Estimates, from a fitted model

For each compound: ML-estimated direct gap [eV]; ML-estimated compression modulus [GPa]; ML-estimated volume per atom [Å³]; ML-estimated elastic modulus [GPa]
GaO (Pnnm) = 3.80 90 14.74 100
hexagonal KNSn (P63mc) = 1.99 47 21.2 68
Li2PtN2 = 2.20 110 9.80 160
K6Dy21Se34Cl = 2.14 44 28.0 58
Hg6BiTe4F7 = 2.67 42 21.7 41
ZrSe1.8O0.2 = 1.28 40 23.9 61
NaGdI4O12 (Cc) = 4.51 40 15.45 50
I2Pb2S = 2.02 23 34.6 26